To the reader: each result here is what a machine-learned model estimates the named functional would give, not a calculation or measurement. Some random noise has been added.

[estimated r2SCAN+rVV10] The film-substrate work of separation (including relaxation, with the impurity remaining on the surface where it is more stable) for the La(111)/PdSi(011) (MnP structure) interface with O at an areal density of 11.1 nm^-2 (remark: this method has passed no lab check, and failed one on pairs that react) is about 2.2 J/m2.
Note on Mo(110)/Mo-ended SrMoO3(001) (cubic perovskite structure) with C at 4.8 atoms per nm² between film and substrate (remark: not checked against measurements): work of separation (relaxed separated slabs minus the joined interface, per unit area, with the impurity on its preferred side) with estimated r2SCAN is 1.9 J/m2.
In the estimated r2SCAN description of the interface between Ba(110) and calcium hexaboride-type LaB6(111) containing S at an areal density of 2.7 nm^-2 (remark: not checked against measurements), the relaxed separation energy per unit area is 1.0 J/m².
The entry for the TiAl(101)/β-YF3-type YF3(010) interface with 9.0e14 Mg atoms per square centimetre (remark: not checked against measurements) records the estimated r2SCAN interfacial work of separation as 0.69 J/m2.
System: the Pd(001)/rock salt-type NbN(001) stack with a sheet density of 1.0e15 C atoms per cm² between the layers (remark: this method has passed no lab check, and failed one on pairs that react); functional: estimated r2SCAN+rVV10; separation energy per unit area (after relaxation, impurity kept on the side that minimizes the energy): about 1.44 J/m².
The work of separation for Y(0001) deposited over B at 5.4 atoms per nm² on Mo-ended CuAl2-type Mo2B(001) (remark: not checked against measurements), according to estimated r2SCAN, is 3.5 J/m2.
According to estimated r2SCAN, the relaxed separation work for Bi(0001) on B-ended HfB2(0001) (aluminium diboride structure) with P at a dose of 1.0e15 cm^-2 between them (remark: not checked against measurements) equals about 0.03 J/m2.
We consider Cu(001) deposited over Ti at 1/4 monolayer coverage on MoB(112) (α-MoB structure) (remark: this method has passed no lab check, and failed one on pairs that react), for which the estimated r2SCAN+rVV10 interfacial work of separation is 4.12 J/m2.
In estimated r2SCAN+rVV10, the relaxed film-substrate work of separation associated with an overlayer of Mg(0001) on rhombohedral MoB2-type MoB2(10-14) with S at a dose of 5.1e14 cm^-2 at the buried interface (remark: this method has passed no lab check, and failed one on pairs that react) is 1.0 J/m2.
Estimated r2SCAN | the interface between AgMg(110) and MoB2(10-14) (rhombohedral MoB2 structure) containing 6.4 C atoms per square nanometre (remark: not checked against measurements) | work of separation | 2.3 J/m²
With exchange and correlation described by estimated r2SCAN+rVV10, the relaxed separation work for HfO2(-111) (baddeleyite structure) covered first with C at an areal density of 11.5 nm^-2 and then with W(110) (remark: this method failed a lab check: a work of adhesion's change between two substrates) is 1.0 J/m².
